A fitted model's guesses for real and hypothetical materials (not first-principles results)

Compound  Space group  Functional  Remark  Result
crystalline Ti3MoN4 on amorphous HfSiO4 with 2 O/nm² between them  -  ML-r²SCAN  a learned potential made the glass  unrelaxed interfacial separation energy per unit area 2.08 J m-2
Ga3FeSnPtRh2  Immm  ML-r²SCAN  -  bulk elastic modulus 158 GPa